Estimates for ideal, clean interfaces

1. SrH2 (001)/tetragonal BaTiO3 (100) interface: estimated r2SCAN+rVV10 work of separation 1.49 J m⁻²
2. TiGa3 (001)/LiPb (11-20) interface: estimated r2SCAN+rVV10 work of separation 1.53 J m⁻²
3. CoSn2 (110)/MgMoN2 (10-10) interface: estimated r2SCAN+rVV10 (remark: this method failed a lab check: work of separation) work of separation 1.5 J m⁻²
4. Bi2OS2 (001)/KI (100) interface: estimated r2SCAN+rVV10 work of separation 0.25 J m⁻²
5. ScPt (110)/MgAl2O4 (110) interface: estimated r2SCAN+rVV10 (remark: this method failed a lab check: work of separation) work of separation 1.8 J m⁻²
6. R-3m PtCoO2(01-12) on P3121 BeF2(10-10): estimated r2SCAN+rVV10 (remark: this method failed a lab check: work of separation) work of separation 0.87 J m⁻²
7. ZrTe3 (001)/PbF2 (110) interface: estimated r2SCAN+rVV10 (remark: this method failed a lab check: work of separation) work of separation 0.26 J m⁻²
8. YP (100)/ZrB2 (11-20) interface: estimated r2SCAN+rVV10 work of separation 1.98 J m⁻²
9. P63/mmc Zr(10-11) on R-3m KLaS2(10-11): estimated r2SCAN+rVV10 (remark: this method failed a lab check: work of separation) work of separation 1.34 J m⁻²
10. Ni2Si (001)/TaSb2 (20-1) interface: estimated r2SCAN+rVV10 work of separation 2.24 J m⁻²
11. IrO2 (100)/Ru2Si (001) interface: estimated r2SCAN+rVV10 work of separation 3.27 J m⁻²
12. Sr2NI (0001)/PbI2 (0001) [4H polytype] interface: estimated r2SCAN+rVV10 work of separation 0.14 J m⁻²
13. SrNb4O6 (001)/TaB2 (10-11) interface: estimated r2SCAN+rVV10 work of separation 1.23 J m⁻²
14. Pm-3m NiAl(111) on R3m InSe(0001): estimated r2SCAN+rVV10 (remark: this method failed a lab check: work of separation) work of separation 1.3 J m⁻²
15. Co2AlSi2 (0001)/In2Si2O7 (010) interface: estimated r2SCAN+rVV10 (remark: this method failed a lab check: work of separation) work of separation 1.92 J m⁻²
16. ZrC (100)/TaO2 (100) interface: estimated r2SCAN+rVV10 work of separation 1.59 J m⁻²
17. Pm-3m TmTl(100) on Pnnm NiSb2(010): estimated r2SCAN+rVV10 work of separation 2.51 J m⁻²
18. Al (111)/ZrSi2 (001) interface: estimated r2SCAN+rVV10 work of separation 2.08 J m⁻²
19. TiSe (10-10)/ZrGe (001) interface: estimated r2SCAN+rVV10 work of separation 1.25 J m⁻²
20. LaGa2 (0001)/cubic CdS (111)A interface: estimated r2SCAN+rVV10 (remark: this method failed a lab check: work of separation) work of separation 2.59 J m⁻²
21. BeS (100)/cubic C (100) interface: estimated r2SCAN+rVV10 work of separation 1.8 J m⁻²
22. HgCdO2 (11-1)/CdTe (110) interface: estimated r2SCAN+rVV10 work of separation 0.74 J m⁻²
23. Nb3Al2C (100)/InNbO4 (010) interface: estimated r2SCAN+rVV10 (remark: this method failed a lab check: work of separation) work of separation 2.46 J m⁻²
24. P-62m Pt2Ge(10-10) on P4/nmm SnO(001): estimated r2SCAN+rVV10 (remark: this method failed a lab check: work of separation) work of separation 1.51 J m⁻²
25. cubic CdS (110)/Mg2Sn (111) interface: estimated r2SCAN+rVV10 work of separation 0.84 J m⁻²
26. Co2MnAl (100)/InP (110) interface: estimated r2SCAN+rVV10 (remark: this method failed a lab check: work of separation) work of separation 2.41 J m⁻²
27. LiZn (100)/Y2C (0001) interface: estimated r2SCAN+rVV10 work of separation 1.74 J m⁻²
28. Fd-3m LaMg2(100) on Fd-3m ZrW2(100): estimated r2SCAN+rVV10 work of separation 3.09 J m⁻²
29. SrO (100)/Er2O2Se (01-11) interface: estimated r2SCAN+rVV10 work of separation 0.85 J m⁻²
30. HfN (100)/Zr5Te4 (110) interface: estimated r2SCAN+rVV10 work of separation 1.25 J m⁻²
31. NiSi2 (110)/c-BN (110) interface: estimated r2SCAN+rVV10 (remark: this method failed a lab check: work of separation) work of separation 0.96 J m⁻²
32. hexagonal Co (0001)/AuSn (10-11) interface: estimated r2SCAN+rVV10 work of separation 2.84 J m⁻²